Surrogate-model predictions

With surrogate HSE06, we obtain for a complex of a C_O substitution and Te in place of one O atom in Hf0.5Zr0.5O2 in hafnia's polar orthorhombic form, with Hf and Zr in alternate (001) planes a complex binding energy, C_O(0) + Te_O(0) → C_O–Te_O(0) of 1.75 eV.
With ML-HSE06, we obtain for the Cu-on-Zn substitution in the first coordination shell of the Ge-on-Zn substitution in wurtzite ZnO [P63mc] a binding energy of the complex formed via Cu_Zn(0) + Ge_Zn(+2) → Cu_Zn–Ge_Zn(+2) of 0.2 eV.